Machine-learning estimates for materials that may not exist.

Calculations on amorphous Ta53Ga16Nb16Bi15 oxide with ML-r2SCAN (remark: a learned potential made the glass) yield a static dielectric constant of 18.9.
Calculations on glassy tin hafnium zinc oxide (Hf/(Sn+Hf+Zn) = 0.22, Zn/(Sn+Hf+Zn) = 0.07) with ML-r2SCAN (remark: a learned potential made the glass) yield a static dielectric constant of 15.5.
Calculations on amorphous silicon aluminum yttrium oxide (Si0.47Al0.39Y0.14O1.735) with ML-r2SCAN (remark: a learned potential made the glass) yield a static dielectric constant of 7.06.
With ML-r2SCAN, we obtain for amorphous Cr91Al9 oxynitride with 54% N (remark: a learned potential made the glass) a static dielectric constant of 17.9.
With ML-r2SCAN, we obtain for a-W-Ge-O (cation ratio W:Ge = 88:12) (remark: a learned potential made the glass) a static dielectric constant of 10.9.
Calculations on amorphous zinc gallium germanium oxide (Zn0.67Ga0.22Ge0.11O1.22) with ML-r2SCAN (remark: a learned potential made the glass) yield a static dielectric constant of 11.8.
Calculations on amorphous Mg70La30 oxynitride with 20% N with ML-r2SCAN (remark: a learned potential made the glass) yield a static dielectric constant of 17.4.
Calculations on amorphous Sb28Ge42Ga13Se17 with ML-r2SCAN (remark: a learned potential made the glass) yield a static dielectric constant of 26.4.